Surrogate-model predictions

| compound | space group | case | method | pair binding energy (> 0 is attractive) for neutral defects [eV] |
|---|---|---|---|---|
| InGaZnO$_4$ | P2/m | Nb$_{\mathrm{Ga}}$–V$_{\mathrm{Zn}}$ pair, ordered alloy | ML-estimated HSE06 | 5.44 |